S in Al at 700 K; ML-DFT-r2SCAN; ΔG_seg (bulk → GB): -1.04 eV
strontium bismuth tantalate (#36), substitutional Sn on the Bi site; an ML model of the study of a defect (r²SCAN, against HSE06's band edges) (remark: further charges may be stable); defect formation energy (DFE) with EF at the center of the band gap, under defect-favoring growth conditions: 1.08 eV